Estimates for ideal, clean interfaces

| Formula | Theory | Remark | Result |
|---|---|---|---|
| rhombohedral LaCuO2(01-12) covered by cubic Ir(111) | ML-predicted r²SCAN+rVV10 | this method failed a lab check: work of separation | work of interfacial separation 1.63 J m-2 |
| P63/mcm Y5Si3(0001) on P-3m1 MgO2H2(0001) | ML-predicted r²SCAN+rVV10 | this method failed a lab check: work of separation | work of interfacial separation 1.24 J m-2 |
| R-3m Bi(01-15) on R-3c Al2O3(01-12) | ML-predicted r²SCAN+rVV10 | this method failed a lab check: work of separation | work of interfacial separation 0.37 J m-2 |
| tetragonal CuBSe2(101) covered by cubic HfO2(110) | ML-predicted r²SCAN+rVV10 | - | work of interfacial separation 0.97 J m-2 |
| cubic LaSn3(111) covered by W(111) (Im-3m) | ML-predicted r²SCAN+rVV10 | - | work of interfacial separation 2.86 J m-2 |
| cubic Pd3Sn(111) covered by trigonal PtSe2(0001) | ML-predicted r²SCAN+rVV10 | - | work of interfacial separation 1.13 J m-2 |
| cubic Cu3TaSe4(110) covered by orthorhombic Bi2GeO5(110) | ML-predicted r²SCAN+rVV10 | - | work of interfacial separation 0.93 J m-2 |
| monoclinic ZnV2O6(10-1) covered by tetragonal Sn(101) | ML-predicted r²SCAN+rVV10 | this method failed a lab check: work of separation | work of interfacial separation 0.61 J m-2 |
| cubic HoHg(111) covered by hexagonal TiB2(0001) | ML-predicted r²SCAN+rVV10 | - | work of interfacial separation 3.94 J m-2 |
| tetragonal MnPt(001) covered by cubic HfIr3(100) | ML-predicted r²SCAN+rVV10 | - | work of interfacial separation 6.21 J m-2 |
| Fm-3m Fe3Al(110) on Fm-3m Rb2TeCl6(110) | ML-predicted r²SCAN+rVV10 | this method failed a lab check: work of separation | work of interfacial separation 1.65 J m-2 |
| In(101)/BeAl2O4(100) stack | ML-predicted r²SCAN+rVV10 | this method failed a lab check: a work of adhesion's change between two substrates | work of separation (WoS) 1.12 J m-2 |